1. glassy Lu0.46Ti0.33Hf0.21O1.77: ML-r²SCAN+rVV10 (remark: a learned potential made the glass) Young's modulus 126 GPa
2. Y2NiZnC (space group P4/mmm), (100) surface: ML-r²SCAN work function 3.2 eV